Machine-learning estimates, not calculations

[ML-r²SCAN+rVV10] Pnma Sr2Sn(001) on Pnma NaMgF3(010): interfacial work of separation = 0.57 J/m²
[ML-r²SCAN+rVV10] L12 ThRh3 (111) with an inverse perovskite Ti3InN (100) overlayer: interfacial work of separation = 3.71 J/m²
[ML-r²SCAN+rVV10] orthorhombic InS (100) with a cubic NaCl (100) overlayer: interfacial work of separation = 0.23 J/m²
[ML-r²SCAN+rVV10] triclinic Nb2Se9 (001) with a skutterudite IrAs3 (100) overlayer: interfacial work of separation = 1.07 J/m²
[ML-r²SCAN+rVV10] Pnma YCuS2(100) on Pm-3m KMgF3(100): interfacial work of separation = 0.51 J/m²
[ML-r²SCAN+rVV10] orthorhombic ZnCl2 (010) with a matlockite-type BaHCl (001) overlayer: interfacial work of separation = 0.62 J/m²
[ML-r²SCAN+rVV10] C15 PrPt2 (111) with a rhombohedral Sb (0001) overlayer: interfacial work of separation = 1.82 J/m²
[ML-r²SCAN+rVV10] Sr(111) on N-ended Ti3AlN(001) (antiperovskite structure) (remark: this method has passed no lab check, and failed one on pairs that react): interfacial work of separation = 1.27 J/m²
[ML-r²SCAN+rVV10] Fm-3m LaTe(100) on P63/m PrBr3(11-20) (remark: this method failed a lab check: work of separation): interfacial work of separation = 0.48 J/m²
[ML-r²SCAN+rVV10] cubic TaN (100) with an orthorhombic BaAg2 (011) overlayer: interfacial work of separation = 1.01 J/m²
[ML-r²SCAN+rVV10] K(110) on CoSi2(111) (fluorite structure) (remark: this method has passed no lab check, and failed one on pairs that react): interfacial work of separation = 1.28 J/m²
[ML-r²SCAN+rVV10] hexagonal CdSe (0001)B with a rhombohedral Bi4Se3 (0001) overlayer (remark: this method failed a lab check: work of separation): interfacial work of separation = 0.52 J/m²
[ML-r²SCAN+rVV10] cubic RhSi (100) with a hexagonal PtSn (10-11) overlayer: interfacial work of separation = 2.49 J/m²
[ML-r²SCAN+rVV10] monoclinic MgWO4 (11-1) with a tetragonal Co2B (110) overlayer (remark: this method failed a lab check: work of separation): interfacial work of separation = 1.62 J/m²
[ML-r²SCAN+rVV10] orthorhombic Cu3Sn (001) with an orthorhombic PdGe (111) overlayer: interfacial work of separation = 2.11 J/m²
[ML-r²SCAN+rVV10] cubic LaNi2 (110) with a tetragonal Mo2N (101) overlayer: interfacial work of separation = 3.52 J/m²
[ML-r²SCAN+rVV10] tetragonal SrWO4 (001) with an orthorhombic Y3TaO7 (010) overlayer: interfacial work of separation = 1.29 J/m²
[ML-r²SCAN+rVV10] trigonal Ag2F (10-10) with a hexagonal TaSi2 (0001) overlayer: interfacial work of separation = 2.34 J/m²
[ML-r²SCAN+rVV10] orthorhombic AlTaO4 (010) with a tetragonal Zr2Ni (211) overlayer (remark: this method failed a lab check: work of separation): interfacial work of separation = 2.34 J/m²
[ML-r²SCAN+rVV10] tetragonal Pd4Se (001) with a fcc Cu (110) overlayer: interfacial work of separation = 3.56 J/m²
[ML-r²SCAN+rVV10] trigonal MgAl2C2 (0001) with a tetragonal BaTiO3 (100) overlayer: interfacial work of separation = 2.21 J/m²
[ML-r²SCAN+rVV10] monoclinic V2O5 (001) with an orthorhombic Pd2B (110) overlayer (remark: this method failed a lab check: work of separation): interfacial work of separation = 0.93 J/m²
[ML-r²SCAN+rVV10] cubic AlSb (100) with a tetragonal PaAs2 (001) overlayer (remark: this method failed a lab check: work of separation): interfacial work of separation = 0.81 J/m²
[ML-r²SCAN+rVV10] tetragonal Cs2HgO2 (001) with a tetragonal MnF2 (100) overlayer: interfacial work of separation = 0.29 J/m²
[ML-r²SCAN+rVV10] Pbcn Mo2C(101) on Pm-3n Cr3Si(110): interfacial work of separation = 5.59 J/m²
[ML-r²SCAN+rVV10] chalcopyrite-type ZnSnSb2 (110) with a tetragonal MoO2 (101) overlayer (remark: this method failed a lab check: work of separation): interfacial work of separation = 1.04 J/m²
[ML-r²SCAN+rVV10] Fm-3m Na2S(110) on I-42d CuGaSe2(110): interfacial work of separation = 0.64 J/m²
[ML-r²SCAN+rVV10] tetragonal ThOS (001) with a CuAu-type NbIr (100) overlayer (remark: this method failed a lab check: work of separation): interfacial work of separation = 2.3 J/m²
[ML-r²SCAN+rVV10] Pnma CsPbBr3(010) on Pa-3 PtP2(110): interfacial work of separation = 0.6 J/m²
[ML-r²SCAN+rVV10] tetragonal Bi2O2Se (103) with an orthorhombic AgCuS (010) overlayer: interfacial work of separation = 0.58 J/m²
[ML-r²SCAN+rVV10] orthorhombic SrZrO3 (010) with a cubic Pd3Sn (100) overlayer (remark: this method failed a lab check: work of separation): interfacial work of separation = 1.73 J/m²
[ML-r²SCAN+rVV10] orthorhombic BaZnOS (010) with an orthorhombic SiSe2 (110) overlayer: interfacial work of separation = 0.23 J/m²